Estimated by a model fitted to DFT

- 4H-SiC in P6$_3$mc, Bi$_{\mathrm{C}}$-Se$_{\mathrm{C}}$ pair: ML-predicted HSE06 binding energy (positive if they attract) (Bi_C(+1) + Se_C(+2) → Bi_C–Se_C(+3)) -0.79 eV
- HfZrO4 in Pc, Mg on Zr's site next to N on O's site, an ordered alloy: ML-predicted HSE06 binding energy (positive if they attract) (Mg_Zr(-2) + N_O(+1) → Mg_Zr–N_O(-1)) 0.72 eV
- alpha-Al$_2$O$_3$, P$_{\mathrm{O}}$-Li$_{\mathrm{i}}$ pair: ML-estimated HSE06 binding energy (positive if they attract) (P_O(+2) + Li_i(+1) → P_O–Li_i(+3)) -0.32 eV
- alpha-quartz SiO$_2$ in P3$_2$21, Ag$_{\mathrm{Si}}$-H$_{\mathrm{i}}$ pair: ML-predicted HSE06 binding energy (positive if they attract) (Ag_Si(-1) + H_i(+1) → Ag_Si–H_i(0)) 2.65 eV
- monoclinic HfO2 in P21/c, Mo on Hf's site next to Ti on Hf's site: estimated HSE06 binding energy (positive if they attract) (Mo_Hf(0) + Ti_Hf(-1) → Mo_Hf–Ti_Hf(-1)) 0.05 eV
- w-AlN, Ni$_{\mathrm{Al}}$-H$_{\mathrm{i}}$ pair: ML-HSE06 binding energy (positive if they attract) (Fermi level at the valence band's top) 0.05 eV
- ZB GaAs, Al$_{\mathrm{Ga}}$-C$_{\mathrm{As}}$ pair: estimated HSE06 binding energy (positive if they attract) (Al_Ga(0) + C_As(-1) → Al_Ga–C_As(-1)) 0.07 eV
- Si-I, Ag$_{\mathrm{Si}}$-Pd$_{\mathrm{Si}}$ pair: surrogate HSE06 binding energy (positive if they attract) (Ag_Si(0) + Pd_Si(0) → Ag_Si–Pd_Si(0)) 1.58 eV
- β-Ga$_2$O$_3$, Ta$_{\mathrm{Ga}}$-H$_{\mathrm{i}}$ pair: ML-predicted HSE06 binding energy (positive if they attract) (between neutral defects) 0.14 eV
- β-Si$_3$N$_4$, Be$_{\mathrm{Si}}$-V$_{\mathrm{Si}}$ pair: estimated HSE06 binding energy (positive if they attract) (Be_Si(-1) + v_Si(-1) → Be_Si–v_Si(-2)) 0.62 eV
- InGaZnO4 in P2/m, Ba on In's site next to Sc on In's site, an ordered alloy: ML-predicted HSE06 binding energy (positive if they attract) (Ba_In(0) + Sc_In(0) → Ba_In–Sc_In(0)) 0.18 eV
- C in Fd-3m, interstitial C next to interstitial K: ML-predicted HSE06 binding energy (positive if they attract) (C_i(0) + K_i(+1) → C_i–K_i(+1)) 1.39 eV
- wurtzite GaN in P6$_3$mc, B$_{\mathrm{Ga}}$-K$_{\mathrm{Ga}}$ pair: estimated HSE06 binding energy (positive if they attract) (B_Ga(0) + K_Ga(-2) → B_Ga–K_Ga(-2)) 0.77 eV
- monoclinic ZrO$_2$, C$_{\mathrm{O}}$-Fe$_{\mathrm{Zr}}$ pair: surrogate HSE06 binding energy (positive if they attract) (C_O(+6) + Fe_Zr(0) → C_O–Fe_Zr(+6)) 0.96 eV
- bixbyite In2O3 in Ia-3, S on O's site next to Si on In's site: ML-predicted HSE06 binding energy (positive if they attract) (S_O(+4) + Si_In(+1) → S_O–Si_In(+5)) 0.49 eV
- cuprite (Cu$_2$O), Na$_{\mathrm{Cu}}$-Fe$_{\mathrm{i}}$ pair: ML-predicted HSE06 binding energy (positive if they attract) (Fermi level at mid-gap) 0.21 eV